Calculated results with some random noise added

formula; space group; case; functional; remark; result
sapphire (alumina); -; F–Zr defect pair (F_O–Zr_Al); approximate HSE06; -; binding energy Eb (isolated defects minus complex) for Fermi level at the valence band maximum -0.73 eV
wurtzite aluminum nitride; P63mc; Y–vacancy defect pair (Y_Al–V_N); approximate HSE06; at or just beyond a band edge in HSE06; (2−/3−) defect level above the top of the valence band 5.65 eV
zinc-blende gallium arsenide; -; As–As defect pair (As_Ga–As_Ga); approximate HSE06; -; binding energy Eb (isolated defects minus complex) for As_Ga^{+} + As_Ga^{2+} → (As_Ga-As_Ga)^{3+} -0.31 eV
disilicon dinitride oxide; Cmc21; F–N defect pair (F_O–N_O); approximate HSE06; the host may rearrange around F_O(0); binding energy Eb (isolated defects minus complex) for neutral pair from neutral constituents 4.08 eV
beta-gallium oxide; C2/m; C–Ge defect pair (C_O–Ge_Ga); approximate HSE06; -; binding energy Eb (isolated defects minus complex) for Fermi level at the conduction band minimum 1.71 eV
hexagonal gallium nitride; -; B–Ca defect pair (B_Ga–Ca_Ga); approximate HSE06; -; binding energy Eb (isolated defects minus complex) for neutral pair from neutral constituents 1.17 eV
baddeleyite-type hafnium oxide; -; F–Zr defect pair (F_O–Zr_Hf); approximate HSE06; -; (+/0) defect level above the top of the valence band 5.25 eV
germanium dioxide; P42/mnm; N_i diffusion, rutile, charge state +1; approximate HSE06; -; ΔEm for 3D migration 0.91 eV
HZO; Pc; Sc–Si defect pair (Sc_Hf–Si_Hf), modeled as an ordered alloy; approximate HSE06; -; (0/−) defect level above the top of the valence band 1.11 eV
α-quartz silica; -; F–vacancy defect pair (F_O–V_O); approximate HSE06; the host may rearrange around F_O(0); binding energy Eb (isolated defects minus complex) for neutral pair from neutral constituents 0.89 eV
hexagonal La2O3; P-3m1; N on O's site next to Si on La's site; approximate HSE06; "N_O–Si_La(+6) may not be converged; N_O–Si_La(+5) may not be converged"; (6+/5+) defect level above the top of the valence band 1 eV
diamond cubic Si; Fd-3m; C on Si's site next to Zn on Si's site; approximate HSE06; -; binding energy Eb (isolated defects minus complex) for C_Si^{0} + Zn_Si^{0} → (C_Si-Zn_Si)^{0} 0.39 eV
cadmium telluride; F-43m; In_i diffusion, zinc-blende, charge state +3; approximate r2SCAN; In r2SCAN a form with the displaced host atom further from the guest, or the host further rearranged, lies up to 0.6 eV below the lowest compact form; ΔEm for 3D migration 0.85 eV
WS2; P63/mmc; F migration by the interstitial mechanism, bulk 2H, charge -1; approximate HSE06; r2SCAN's barrier changed by -0.12 eV from the smaller supercell to the larger, so it may not be converged in the cell's size; migration barrier in the (0 0 1) plane 1.7 eV
baddeleyite (zirconia); -; Ca–Cl defect pair (Ca_Zr–Cl_O); approximate HSE06; "the host may rearrange around Ca_Zr–Cl_O(+1); the host may rearrange around Ca_Zr(0)"; binding energy Eb (isolated defects minus complex) for Ca_Zr^{0} + Cl_O^{+} → (Ca_Zr-Cl_O)^{+} 0.86 eV
cubic boron arsenide; F-43m; As–H defect pair (As_B–H_i); approximate HSE06; -; (0/−) defect level above the top of the valence band 1.8 eV
IGZO; P2/m; Si–vacancy defect pair (Si_Ga–V_O), modeled as an ordered alloy; approximate HSE06; -; binding energy Eb (isolated defects minus complex) for Si_Ga^{+} + V_O^{0} → (Si_Ga-V_O)^{+} 0.73 eV
calcium fluoride; Fm-3m; Na–Y defect pair (Na_Ca–Y_Ca); approximate HSE06; the host may rearrange around Na_Ca–Y_Ca(-2); (0/2−) defect level above the top of the valence band 9.11 eV
4H-silicon carbide; -; P–F defect pair (P_C–F_i); approximate HSE06; P_C–F_i(+2) is lower with its parts further apart; (2+/0) defect level above the top of the valence band 0.05 eV
periclase (magnesium oxide); -; Ga–vacancy defect pair (Ga_Mg–V_O); approximate HSE06; -; binding energy Eb (isolated defects minus complex) for Ga_Mg^{+} + V_O^{2+} → (Ga_Mg-V_O)^{3+} -1.04 eV
rhombohedral LaAlO3; R-3c; Sr on La's site next to interstitial H; approximate HSE06; -; binding energy Eb (isolated defects minus complex) for Sr_La^{-} + H_i^{+} → (Sr_La-H_i)^{0} 0.32 eV
yttrium oxide; Ia-3; La_i diffusion, bixbyite, charge state +3; approximate HSE06; -; ΔEm for 3D migration 1.67 eV
rutile tin dioxide; P42/mnm; Sb–Zn defect pair (Sb_Sn–Zn_Sn); approximate HSE06; -; (0/−) defect level above the top of the valence band 0.82 eV
c-boron nitride; -; boron–nitrogen divacancy (V_B–V_N); approximate HSE06; "v_B(-3) may not be converged; v_N can rearrange into a lower defect"; binding energy Eb (isolated defects minus complex) for Fermi level at the conduction band minimum 2.4 eV